At the ML-HSE06 level, C16H28N10NiO10 (P-1) shows an estimated VBM–CBM gap of 4.05 eV.
According to ML-r2SCAN, Pd8O4BrCl7 (P1) has a heat of formation of -0.58 eV/atom.
According to ML-r2SCAN+rVV10, a-GaSb (atomic ratio Ga:Sb = 46:54) (remark: a learned potential made the glass) has a mass density (ρ) of 5.81 g/cm3.
At the ML-r2SCAN+U level, F1 Li2 Mn1 O4 V1 (Cc) (at a temperature of 300 K) shows an isotopically pure lattice thermal conductivity of 3.4 W/mK.
At the ML-r2SCAN+rVV10 level, ML MoS2 contacted by Nb (110) shows a work of adhesion W_adh for rigid separation of 2.29 J/m2.
At the ML-r2SCAN+rVV10 level, Be2 Ge1 P4 Sn1 (Pmn21) shows a G of 62 GPa.
At the ML-HSE06 level, titanium(IV) fluoride(102) surface (I4/mmm) (from the bulk band edges) shows an IP of 11.82 eV.
According to ML-r2SCAN+rVV10, Cs2 Dy1 Lu1 S2 Se2 (Pm) has a bulk elastic modulus of 44.9 GPa.
At the ML-r2SCAN+rVV10 with HSE06 band edges level, CuPd (110) deposited on CaTiO3 (100) shows an Ec − EF at the interface of 0.45 eV.
At the ML-r2SCAN level, La12 N1 Pt2 Sn6 (I4/mmm) shows an estimated VBM–CBM gap of 0.00 eV.
At the ML-HSE06 level, Ge1 La1 Si4 V2 (Amm2) shows an estimated VBM–CBM gap of 0.00 eV.
According to an ML model of the study of a defect (r2SCAN, against HSE06's band edges), interstitial H in Sc2TiO5 (Cm) (remark: further charges may be stable) has a defect formation enthalpy at mid-gap EF under the growth conditions most favourable to the defect of 0.21 eV.
At the ML-r2SCAN+rVV10 with HSE06 band edges level, the Mo (110) (Im-3m)/Sc2Se3 (001) (Fddd) interface (remark: this method failed a lab check) shows an Ec − EF at the interface of 0.19 eV.
At the ML-r2SCAN level, LaY4Ga5Si2Pt5 (R-3m) shows a plasma energy of 3.45 eV.
According to ML-r2SCAN+rVV10, Ag1 Sn2 Te3 (P-3m1) has a bulk elastic modulus of 53 GPa.
At the ML-r2SCAN+rVV10 level, Al1 Ca1 V3(001) surface (I-4m2) shows a work function Φ of 2.91 eV.
At the ML-r2SCAN+rVV10 level, Ba2(Zr2O4)2·7H2O (C2/c) shows an estimated VBM–CBM gap of 4.40 eV.
According to ML-r2SCAN+rVV10 with HSE06 band edges, Mg on Sc's site in ScBiSe3 (Pnma) (remark: further charges may be stable) has a (0/-1) charge transition level above the VBM of 0.01 eV.
At the ML-HSE06 level, Li2IBr·2H2O (Pmm2) shows an estimated VBM–CBM gap of 5.23 eV.
At the ML model of the study of adsorption in HSE06+D4 (starting from r2SCAN's structures) level, As2 Ca4 Ge3 P6 Si1(10-2) surface (P1) shows an E_ads(S) from HSE06+D4 of -1.13 eV.
At the ML-r2SCAN level, In6 Pd15 Sb9 Zn10(0001) surface (R-3m) shows a specific surface energy of 0.64 J/m2.
At the ML-r2SCAN+rVV10 with HSE06 band edges level, the ErSb (100) (Fm-3m)/CdCl2 (0001) (R-3m) interface (remark: this method failed a lab check; 4f levels left out) shows an Ec − EF at the interface of 0.23 eV.
At the ML-r2SCAN level, O9 Pr2 W2 (Pbcn) shows a static dielectric constant κ of 23.5.
At the ML-r2SCAN level, a TiH2/4H-SiC (0001) stack shows an interfacial energy σ of 0.96 J/m2.